{"formula": "PbCrSbO6", "sg": "P-31c", "case": "(10-10) surface, from the bulk band edges", "xc": "ML-hybrid DFT (HSE06)", "ionization energy [eV]": 7.28}
{"formula": "ordered Sn0.5Ge0.5O2", "sg": "Cmmm, No. 65", "case": "Sb-for-Sn substitution (SbSn), in the growth that favours it most", "xc": "ML-r2SCAN with HSE06 band edges", "remark": "further charges may be stable", "formation energy with Fermi level in mid gap [eV]": -1.43}
{"formula": "CuNiTa4O12", "sg": "C2, No. 5", "xc": "ML-r2SCAN, quasi-harmonic to first order", "mean linear thermal expansion at 300 K by r2SCAN [10⁻⁶/K]": 5.1}
{"formula": "film of RuAl (110) on Sn-terminated orthorhombic perovskite-type CaSnO3 (010)", "xc": "ML-r2SCAN+rVV10 with HSE06 band edges", "electron barrier [eV]": 1.14}
{"formula": "MgZnSn2As3P", "sg": "P1, No. 1", "xc": "ML-GW (G₀W₀@r2SCAN)", "estimated band gap [eV]": 1.30}
{"formula": "amorphous Si90Y10 oxynitride with 12% N", "xc": "ML-hybrid DFT (HSE06)", "remark": "a learned potential made the glass", "estimated gap with tail states [eV]": 5.01}
{"formula": "Ru in the Ni matrix (T = 650 K)", "xc": "ML-DFT (r2SCAN)", "free energy of segregation to grain boundaries [eV]": -0.23}
{"formula": "Ga7As3O18", "sg": "P2221, No. 17", "xc": "ML-DFT (r2SCAN)", "static dielectric constant": 11.4}
{"formula": "BAs", "sg": "P63mc, No. 186", "case": "B vacancy (VB)", "xc": "ML-hybrid DFT (HSE06)", "remark": "further charges may be stable", "transition level above valence band (0/-1) [eV]": 0.39}
{"formula": "ordered Ga0.25In0.75N", "sg": "Pm, No. 6", "case": "neutral Ga vacancy (VGa), Ga-rich", "xc": "ML-DFT (r2SCAN)", "formation energy [eV]": 6.23}
{"formula": "Yb3EuZn6Ir2", "sg": "Pmmn, No. 59", "xc": "ML-DFT (r2SCAN)", "plasma frequency [eV]": 2.39}
{"formula": "CuHgPaTe3", "sg": "P21/m, No. 11", "xc": "ML-r2SCAN+rVV10", "estimated band gap [eV]": 0.33}
{"formula": "La3P2S", "sg": "Immm, No. 71", "xc": "ML-r2SCAN+rVV10", "bulk modulus [GPa]": 81}
{"formula": "Ba2RhF7", "sg": "P21/c, No. 14", "xc": "ML-DFT (r2SCAN)", "remark": "without LO-TO splitting", "highest zone-center phonon frequency [cm-1]": 548}
{"formula": "Ta4Nb3As2Rh4", "sg": "C2/m, No. 12", "xc": "ML-DFT (r2SCAN)", "formation energy [eV/atom]": -0.50}
{"formula": "V2GaN", "sg": "Amm2", "xc": "ML-DFT (r2SCAN)", "remark": "without LO-TO splitting", "highest zone-center phonon frequency [cm-1]": 645}
{"formula": "film of Au (111) on lithium metasilicate-type Li2SiO3 (100)", "xc": "ML-r2SCAN+rVV10 with HSE06 band edges", "electron barrier [eV]": 4.54}
{"formula": "single-layer MoSe2 supported on ZrSiS", "xc": "ML-r2SCAN+rVV10 with HSE06 band edges", "remark": "this method failed a lab check", "electron barrier [eV]": 1.06}
{"formula": "Cs2Li3AlS4(011) surface", "sg": "Ibam, No. 72", "case": "from the bulk band edges", "xc": "ML-hybrid DFT (HSE06)", "ionization energy [eV]": 4.99}
{"formula": "crystalline MoTiC2 gate electrode on a-Al2O3, interfacial oxygen 4.5 nm⁻²", "xc": "ML-DFT (r2SCAN)", "remark": "a learned potential made the glass", "unrelaxed work of separation [J/m²]": 2.30}
{"formula": "Mg4TaZn", "sg": "P-62m, No. 189", "xc": "ML-DFT (r2SCAN)", "estimated band gap [eV]": 0.00}
{"formula": "TaPd2Pt", "sg": "I4/mmm", "case": "(001) surface", "xc": "ML-DFT (r2SCAN)", "surface energy [J/m2]": 2.24}
{"formula": "Y6PdGa2", "sg": "P-62m, No. 189", "xc": "ML-DFT (r2SCAN)", "plasma frequency [eV]": 2.39}
{"formula": "As52Se26Ta22 glass", "xc": "ML-DFT (r2SCAN)", "remark": "a learned potential made the glass", "static dielectric constant": 17.0}
{"formula": "SiO2 (100) [I-42d]/monoclinic GdTaO4 (010) interface", "xc": "ML-r2SCAN+rVV10", "remark": "this method failed a lab check", "work of separation [J/m²]": 2.24}
{"formula": "cubic SrTe (100)/orthorhombic BaTiO3 (100) interface", "xc": "ML-r2SCAN+rVV10 with HSE06 band edges", "valence offset (film less substrate) [eV]": 3.01}
{"formula": "RbCrSe2", "sg": "R3m, No. 160", "xc": "ML-DFT (r2SCAN)", "electronic permittivity by r2SCAN": 7.22}
{"formula": "Cs4FePAs(10-2) surface", "sg": "P21/m, No. 11", "xc": "ML-r2SCAN+rVV10", "surface energy [J/m2]": 0.21}
{"formula": "Mg2Al22Ga6Pt", "sg": "C2/m", "xc": "ML-DFT (r2SCAN)", "plasma frequency [eV]": 6.12}
{"formula": "In0.1875Al0.125Ga0.6875As0.4375P0.5625/In0.0625Ga0.9375As on GaAs(001)", "xc": "ML-HSE06 + spin-orbit coupling", "remark": "this method failed a lab check", "hole barrier from the first layer into the second [eV]": -0.32}
{"formula": "Sr2MgHgGe2S8", "sg": "P-1, No. 2", "xc": "ML-r2SCAN+rVV10", "shear modulus [GPa]": 20.4}
{"formula": "Fe3Al4(131) surface", "sg": "C2/m, No. 12", "xc": "ML-DFT (r2SCAN)", "work function [eV]": 4.44}